Surrogate-model predictions

Within ML-estimated HSE06, K on Zn's site next to Sn on Zn's site in wurtzite ZnO in P63mc is found to have an E_b for neutral pair from neutral constituents (positive means attraction) of 3.31 eV.
Within ML-predicted HSE06, a defect pair of tantalum at the tin position and rhenium at the tin position in rutile SnO2 in P42/mnm is found to have an E_b for E_F at the VBM (positive means attraction) of -0.83 eV.
Y on Si's site next to interstitial Cr in β-Si3N4 in P63/m was studied in ML-predicted HSE06, where its E_b for neutral pair from neutral constituents (positive means attraction) equals 3.82 eV.
Within ML-predicted HSE06, W on Hf's site next to interstitial H in HfO2 in Pca21 is found to have an E_b for E_F at the CBM (positive means attraction) of -0.16 eV.
Within estimated HSE06, interstitial F next to interstitial O in BN in F-43m is found to have an E_b for (F_i-O_i)[−] formed from F_i[−] + O_i[0] (positive means attraction) of 1.21 eV.
An As_Hf-W_Zr pair in ordered Hf0.5Zr0.5O2 in #7 (ordered mixed crystal) was studied in estimated HSE06, where its E_b for (As_Hf-W_Zr)[3+] formed from As_Hf[+] + W_Zr[2+] (positive means attraction) equals 0.27 eV.
Within surrogate HSE06, a Hf_Al-Co_i pair in wurtzite aluminum nitride is found to have an E_b for E_F at the VBM (positive means attraction) of -1.25 eV.
Within estimated HSE06, a Ni_Al-Zr_Al pair in α-aluminum oxide is found to have an E_b for (Ni_Al-Zr_Al)[+] formed from Ni_Al[0] + Zr_Al[+] (positive means attraction) of 0.16 eV.
Within surrogate HSE06, Al on Ti's site next to Zr on Ti's site in anatase TiO2 in I41/amd is found to have an E_b for (Al_Ti-Zr_Ti)[−] formed from Al_Ti[−] + Zr_Ti[0] (positive means attraction) of -0.01 eV.
Ga on Sr's site next to Ta on Ti's site in tetragonal SrTiO3 in I4/mcm was studied in ML-estimated HSE06, where its E_b for (Ga_Sr-Ta_Ti)[0] formed from Ga_Sr[−] + Ta_Ti[+] (positive means attraction) equals 0.03 eV.
Within ML-estimated HSE06, a Sc_Be-Ti_Be pair in wurtzite beryllia in #186 is found to have an E_b for (Sc_Be-Ti_Be)[−] formed from Sc_Be[−] + Ti_Be[0] (positive means attraction) of 1.67 eV.
Within ML-estimated HSE06, C on Ga's site next to interstitial Cr in wurtzite GaN in P63mc is found to have an E_b for E_F at midgap (positive means attraction) of 1.21 eV.
A Li_i-N_i pair in silicon-I was studied in surrogate HSE06, where its E_b for neutral pair from neutral constituents (positive means attraction) equals 1.66 eV.
An Ag_Ga-Ag_Ga pair in monoclinic gallium(III) oxide was studied in estimated HSE06, where its E_b for E_F at the CBM (positive means attraction) equals -1.26 eV.
Within estimated HSE06, Ga on Ge's site next to Ta on Ge's site in diamond-cubic Ge in Fd-3m is found to have an E_b for E_F at midgap (positive means attraction) of 0.43 eV.
The complex formed by a substitutional Re impurity at the Sn site and a substitutional As impurity at the O site in romarchite (SnO) was studied in ML-estimated HSE06, where its E_b for (As_O-Re_Sn)[2+] formed from As_O[−] + Re_Sn[3+] (positive means attraction) equals 1.19 eV.
Within ML-HSE06, C on O's site next to interstitial Cu in monoclinic ZrO2 in P21/c is found to have an E_b for E_F at the CBM (positive means attraction) of 0.53 eV.
A Cu_i-Mn_i pair in cubic indium(III) phosphide in #216 was studied in ML-estimated HSE06, where its E_b for (Cu_i-Mn_i)[+] formed from Cu_i[+] + Mn_i[0] (positive means attraction) equals 0.28 eV.
A V_O-F_i pair in low quartz (silicon dioxide) was studied in ML-predicted HSE06, where its E_b for E_F at the CBM (positive means attraction) equals 0.45 eV.
A Si_C-Sn_C pair in diamond (carbon) was studied in ML-predicted HSE06, where its E_b for E_F at midgap (positive means attraction) equals -3.18 eV.
Within ML-predicted HSE06, an Al_Zn-Mg_Zn pair in zinc-blende ZnS is found to have an E_b for E_F at the CBM (positive means attraction) of 0.06 eV.
Within surrogate HSE06, a N_O-S_O pair in bixbyite indium(III) oxide is found to have an E_b for (N_O-S_O)[5+] formed from N_O[3+] + S_O[2+] (positive means attraction) of -0.35 eV.
Within ML-HSE06, a Be_Si-H_Si pair in 4H-silicon carbide is found to have an E_b for E_F at midgap (positive means attraction) of -0.13 eV.
Within ML-estimated HSE06, a Ca_Si-F_i pair in sinoite (disilicon dinitride oxide) is found to have an E_b for E_F at midgap (positive means attraction) of -0.41 eV.